Surrogate-model predictions

PdCu3 (100) [Pm-3m]/YSi (111) [Cmcm] junction / ML-estimated r²SCAN+rVV10 / ideal work of separation: 2.9 J/m²
BiOBr (001) [P4/nmm]/MgMoO4 (110) [C2/m] junction / ML-estimated r²SCAN+rVV10 / ideal work of separation: 0.2 J/m²